## ML ZrS3 on an Au (110) electrode
ML-r2SCAN+rVV10 with HSE06 band edges results
remark: this method failed a lab check
electron barrier: 0.11 eV

## ML SnS2 on a Ni (111) electrode
ML-r2SCAN+rVV10 with HSE06 band edges results
remark: this method failed a lab check
electron barrier: 0.33 eV

## ML PdSe2 on a WSi2 (110) electrode
ML-r2SCAN+rVV10 with HSE06 band edges results
remark: this method failed a lab check
electron barrier: 0.87 eV

## monolayer SnO on TiSe2
ML-r2SCAN+rVV10 with HSE06 band edges results
remark: this method failed a lab check
electron barrier: 3.02 eV

## ML TiS3 on an Al (111) electrode
ML-r2SCAN+rVV10 with HSE06 band edges results
remark: this method failed a lab check
electron barrier: 0.16 eV

## ML Bi2Te3 on a Pt (100) electrode
ML-r2SCAN+rVV10 with HSE06 band edges results
remark: this method failed a lab check
electron barrier: -0.44 eV

## ML ZrNCl on an Ir (111) electrode
ML-r2SCAN+rVV10 with HSE06 band edges results
remark: this method failed a lab check
electron barrier: 0.53 eV

## ML GeSe on a HfTe2 electrode
ML-r2SCAN+rVV10 with HSE06 band edges results
remark: this method failed a lab check
electron barrier: 1.58 eV

## ML ZrSe3 on a Ru (11-20) electrode
ML-r2SCAN+rVV10 with HSE06 band edges results
remark: this method failed a lab check
electron barrier: 0.18 eV

## monolayer WS2 on RhTe2
ML-r2SCAN+rVV10 with HSE06 band edges results
remark: this method failed a lab check
electron barrier: 1.12 eV

## monolayer MoTe2 on Hf(0001)
ML-r2SCAN+rVV10 with HSE06 band edges results
remark: this method failed a lab check
electron barrier: 0.61 eV

## ML BiOCl on a ZrSiTe electrode
ML-r2SCAN+rVV10 with HSE06 band edges results
remark: this method failed a lab check
electron barrier: 0.21 eV

## ML GaTe on a TiS2 electrode
ML-r2SCAN+rVV10 with HSE06 band edges results
remark: this method failed a lab check
electron barrier: 1.81 eV

## monolayer BiOCl on Tl(0001)
ML-r2SCAN+rVV10 with HSE06 band edges results
remark: this method failed a lab check
electron barrier: -0.42 eV

## ML SnSe2 on a Ti3C2Cl2 electrode
ML-r2SCAN+rVV10 with HSE06 band edges results
remark: this method failed a lab check
electron barrier: 0.19 eV

## ML α-In2Se3 (tetrahedral In down) on an As (0001) electrode
ML-r2SCAN+rVV10 with HSE06 band edges results
remark: this method failed a lab check
electron barrier: 0.57 eV

## ML Bi2Se3 on a 1T-TaS2 electrode
ML-r2SCAN+rVV10 with HSE06 band edges results
remark: this method failed a lab check
electron barrier: -0.20 eV

## ML BiOCl on a Sb (01-12) electrode
ML-r2SCAN+rVV10 with HSE06 band edges results
remark: this method failed a lab check
electron barrier: -0.17 eV

## ML ZrSe2 on a W (110) electrode
ML-r2SCAN+rVV10 with HSE06 band edges results
remark: this method failed a lab check
electron barrier: 0.37 eV

## ML PbI2 on a NbSe2 electrode
ML-r2SCAN+rVV10 with HSE06 band edges results
remark: this method failed a lab check
electron barrier: 1.51 eV

## ML MoSSe (Se side down) on an In (101) electrode
ML-r2SCAN+rVV10 with HSE06 band edges results
remark: this method failed a lab check
electron barrier: 0.55 eV

## ML PtSe2 on a Nb2CS2 electrode
ML-r2SCAN+rVV10 with HSE06 band edges results
remark: this method failed a lab check
electron barrier: 1.39 eV

## ML Bi2Se3 on a W (100) electrode
ML-r2SCAN+rVV10 with HSE06 band edges results
remark: this method failed a lab check
electron barrier: -0.48 eV

## monolayer SnSe2 on Ir(111)
ML-r2SCAN+rVV10 with HSE06 band edges results
remark: this method failed a lab check
electron barrier: 0.11 eV

## ML WSe2 on a Ti3C2Cl2 electrode
ML-r2SCAN+rVV10 with HSE06 band edges results
remark: this method failed a lab check
electron barrier: 1.14 eV

## ML GeS on an Ag (100) electrode
ML-r2SCAN+rVV10 with HSE06 band edges results
remark: this method failed a lab check
electron barrier: 0.78 eV

## ML arsenene on a Pd (111) electrode
ML-r2SCAN+rVV10 with HSE06 band edges results
remark: this method failed a lab check
electron barrier: 0.99 eV

## monolayer ZrNCl on In(101)
ML-r2SCAN+rVV10 with HSE06 band edges results
remark: this method failed a lab check
electron barrier: 0.16 eV

## monolayer Bi2Se3 on CuZn(110)
ML-r2SCAN+rVV10 with HSE06 band edges results
remark: this method failed a lab check
electron barrier: -0.81 eV

## ML MoSSe (S side down) on a Ru (10-10) electrode
ML-r2SCAN+rVV10 with HSE06 band edges results
remark: this method failed a lab check
electron barrier: 0.71 eV

## ML PtTe2 on a TaC (100) electrode
ML-r2SCAN+rVV10 with HSE06 band edges results
remark: this method failed a lab check
electron barrier: 0.53 eV